Provenance: each value below was estimated by a machine-learned model emulating the named method, and none was calculated or measured. Some random noise has been added.

For a system consisting of an interface between ErSi and Ge(001) containing Ga at a site normally held by Ge (remark: an idealized interface), the ML-r2SCAN interface segregation energy (lowest-energy interface site minus semiconductor bulk site) is -0.9 eV.
Property: binding energy (separated minus paired, all defects neutral); system: a defect pair in SiGe with the Co-on-Si substitution next to La substituting for Ge; ML-HSE06 value: 1.70 eV.
The pairwise binding energy that ML-HSE06 assigns to the nearest-neighbour pair of Mg occupying one Ti site and the N_i defect in SrTiO3 (remark: all defects neutral) is about 0.5 eV.
Property: binding energy (separated minus paired, all defects neutral); system: the nearest-neighbour configuration of the Ca-on-Sr substitution and the F_O substitutional defect in tetragonal SrTiO3; ML-HSE06 value: 0.9 eV.
In the case of vanadium at a site normally held by Ge as a nearest neighbour of a single Be atom replacing Ge in quartz-type GeO2, the neutral binding energy (referenced to the two isolated neutral defects, positive if pairing is favoured) from ML-HSE06 is 4.97 eV.
ML-HSE06 | a defect pair in AlAs (F-43m) with the O interstitial next to one Hf atom in place of a host Al atom | pair binding strength (energy by which the neutral pair lies below its separate neutral constituents) | 2.4 eV
The relaxed adhesion energy (work per area to split the interface, minimized over which surface keeps the impurity) that ML-r2SCAN assigns to the Ce(001)/C40-type TaSi2(10-11) junction incorporating an amount of Al equivalent to 1.30 ML (remark: not checked against measurements) is 2.5 J/m2.
